Learned estimates of DFT results for real and hypothetical materials:

With ML-r2SCAN meta-GGA, we obtain for Sn3Ge5S12 [P21] (remark: without LO-TO splitting) a highest zone-center phonon frequency of 419 cm-1. With ML-r2SCAN+rVV10, we obtain for Rb3KTl2I6 [C2/m] (remark: without LO-TO splitting) a highest zone-center phonon frequency of 116 cm-1. With ML-r2SCAN meta-GGA, we obtain for Tl3Sc2PuS6 [C2/m] (remark: without LO-TO splitting) a highest zone-center phonon frequency of 309 cm-1. Calculations on Cu2Cr3SbS8 [R-3m] with ML-r2SCAN meta-GGA (remark: without LO-TO splitting) yield a highest zone-center phonon frequency of 380 cm-1. With ML-r2SCAN+rVV10, we obtain for YPS4 [C2/m] (remark: without LO-TO splitting) a highest zone-center phonon frequency of 597 cm-1. With ML-r2SCAN+U, we obtain for LaGa3(BO3)4 [R32] (remark: without LO-TO splitting) a highest zone-center phonon frequency of 1333 cm-1. With ML-r2SCAN+U, we obtain for Ac3Cu2MnO9 [P2/m] (remark: without LO-TO splitting) a highest zone-center phonon frequency of 660 cm-1. Calculations on Ba6MgB4Se13 [P6422] with ML-r2SCAN+rVV10 (remark: without LO-TO splitting) yield a highest zone-center phonon frequency of 758 cm-1. With ML-r2SCAN+U, we obtain for AgAl(CO3)2 [R-3] (remark: without LO-TO splitting) a highest zone-center phonon frequency of 1486 cm-1. Calculations on Ba2MoSi3O10 [P21] with ML-r2SCAN meta-GGA (remark: without LO-TO splitting) yield a highest zone-center phonon frequency of 1080 cm-1. With ML-r2SCAN meta-GGA, we obtain for ThGa6W12C10 [Pmc21] (remark: without LO-TO splitting) a highest zone-center phonon frequency of 822 cm-1. Calculations on Ba6Bi3CN2 [Cmcm] with ML-r2SCAN meta-GGA (remark: without LO-TO splitting) yield a highest zone-center phonon frequency of 1364 cm-1. With ML-r2SCAN meta-GGA, we obtain for LiTl3O2 [P-1] (remark: without LO-TO splitting) a highest zone-center phonon frequency of 525 cm-1. Calculations on Ba2LaAlO5 [Cmc21] with ML-r2SCAN+rVV10 (remark: without LO-TO splitting) yield a highest zone-center phonon frequency of 752 cm-1. Calculations on Cs4Y4CuAg3Se12 [P4mm] with ML-r2SCAN+rVV10 (remark: without LO-TO splitting) yield a highest zone-center phonon frequency of 235 cm-1. With ML-r2SCAN+U, we obtain for CaMnB2O5 [P21/c] (remark: without LO-TO splitting) a highest zone-center phonon frequency of 1406 cm-1. With ML-HSE06 hybrid DFT, we obtain for Zn2SnTiAs4 [I-4] (remark: without LO-TO splitting) a highest zone-center phonon frequency of 313 cm-1. Calculations on CaMnTa(PO4)3 [Cc] with ML-r2SCAN+U (remark: without LO-TO splitting) yield a highest zone-center phonon frequency of 1244 cm-1. Calculations on RbCuU2V2O12 [P21/c] with ML-r2SCAN meta-GGA (remark: without LO-TO splitting) yield a highest zone-center phonon frequency of 971 cm-1. With ML-r2SCAN meta-GGA, we obtain for CaLaMnNbO6 [Pc] (remark: without LO-TO splitting) a highest zone-center phonon frequency of 731 cm-1. Calculations on Cu2InAlSe4 [I-4] with ML-r2SCANh (remark: without LO-TO splitting) yield a highest zone-center phonon frequency of 351 cm-1. With ML-r2SCAN+U, we obtain for Cr4Ti5SiO18 [P-3] (remark: without LO-TO splitting) a highest zone-center phonon frequency of 822 cm-1. Calculations on Sc3O5 [C2/c] with ML-r2SCANh (remark: without LO-TO splitting) yield a highest zone-center phonon frequency of 799 cm-1. Calculations on PdNaTeO6 [C2/c] with ML-r2SCAN meta-GGA (remark: without LO-TO splitting) yield a highest zone-center phonon frequency of 683 cm-1.